Crystal; Space group; Case; Functional; Remark; Result
PtSn2 (111) [Fm-3m]/lithium chloride (100) [Fm-3m] Schottky contact; -; -; ML-r²SCAN+rVV10 with HSE06 band edges; this method failed a lab check; Ec − EF at the interface 3.97 eV
W9Y6Li2SrO38; Aea2, No. 41; v_Y defect, in the growth environment that most promotes this defect; ML-r²SCAN with HSE06 band edges; further charges may be stable; defect formation energy with EF halfway between the VBM and CBM 3.40 eV
Al4ZnP4S; P3m1, No. 156; vacancy-mediated zinc self-diffusion, ion charge: 1, path: the easiest; ML-HSE06 on a learned potential's paths; -; diffusion energy barrier 1.16 eV
amorphous Ge14Te86; -; -; an ML model of a learned potential; -; mass density 5.52 g/cm³
amorphous SiO2/HfO2 with an oxide layer of 50% Sn and 50% Sr; -; -; ML-r2SCAN; "a learned potential made the glass; this method failed a lab check; the HfO2 is largely crystalline"; ΔVth -0.634 V
KCu3In6SiTe13; P1; temperature: 300; ML-r²SCAN+rVV10; -; isotopically pure average lattice thermal conductivity at room temperature (r2SCAN, BTE) 0.73 W m⁻¹ K⁻¹
VCs2SeS2; C2/m, No. 12; -; ML-r²SCAN+rVV10; -; ΔHf -1.38 eV atom⁻¹
Sr12Sc2O11F8; R-3m; -; ML-r2SCAN; -; effective mass of holes 4.4 m_0